Predictions of a model fitted to DFT for real and hypothetical materials

Formula; Symmetry; Theory; Bulk modulus B_0 [GPa]
hexagonal AlHf2Ir3; P63/mmc; ML-r2SCAN; 234
AgFe2F7; P-1; ML-r2SCAN; 54
BaCdB2O5; C2; ML-PBEsol; 67
hexagonal CuGdO2; P63/mmc; ML-r2SCAN; 123
La8Se3SbS3; R-3m; ML-r2SCAN; 64
orthorhombic Al5Au3Be; Imm2; ML-r2SCAN; 119
cubic Ga7K6Mg3Se13; Pm-3m; ML-r2SCAN+rVV10; 35.2
hexagonal InPd2Th; P63/mmc; ML-r2SCAN; 119
cubic As5Gd3O12; I-43m; ML-r2SCAN; 74
tetragonal Co2PdV2; P4/mbm; ML-r2SCAN; 210
Al2Ga4O9; C2/m; ML-r2SCAN+U; 194
tetragonal Mn3N4W; I-42m; ML-r2SCAN; 139